Within ML-r²SCAN, the (100) surface of tetragonal Nb₂Pt₂InSb [No. 122] (from the bulk band edges) is found to have an IP of 4.70 eV. Within ML-r²SCAN, tetragonal La₂AgZn [No. 123] is found to have a modulus of elasticity in shear of 20.4 GPa. YIr₂ in contact with ZnS(110) was studied in ML-r²SCAN, where its energy per unit interface area equals 0.02 J m⁻². Within ML-r²SCAN, non-crystalline Ta₀.₇₂Hf₀.₁₆La₀.₁₂O₂.₃ (remark: a learned potential made the glass) is found to have a static dielectric constant ε0 of 19.2. Within ML-r2SCAN+rVV10, non-crystalline Zr₀.₁₆Te₀.₈₄ (remark: a learned potential made the glass) is found to have a density of 5.54 g/cm3. Sn in contact with AlGaN₂(0001) was studied in ML-r²SCAN, where its energy per unit interface area equals 1.18 J m⁻². NdGaO₃(100) (Pnma) on AlF₃(101̄4) (R3̄c) was studied in ML-r2SCAN+rVV10 with HSE06 band edges (remark: 4f levels left out), where its VBO (film − the substrate) equals 3.17 eV. The (0001) surface of BaSr3Ge7O15 [P63/m] was studied in ML-r²SCAN, where its surface energy equals 0.63 J m⁻². amorphous C77Si23 oxide was studied in ML-r2SCAN+rVV10 (remark: a learned potential made the glass), where its tensile modulus equals 38.1 GPa. Within ML-r2SCAN with HSE06's shift, amorphous Y2O3-Ta2O5-P2O5 (molar ratio 61:27:12) (remark: a learned potential made the glass; this method failed a lab check) is found to have a predicted Tauc gap of 5.18 eV. Within ML-r2SCAN+rVV10, non-crystalline Ge₀.₅₁Sb₀.₁₆S₀.₃₃ (remark: a learned potential made the glass) is found to have a tensile modulus of 44.9 GPa. Clᵢ in monoclinic Ba₃SnP₃ [No. 14] (in the growth environment that most promotes this defect) was studied in ML-r2SCAN+rVV10 with HSE06 band edges (remark: further charges may be stable), where its defect formation energy at mid-gap equals 1.63 eV.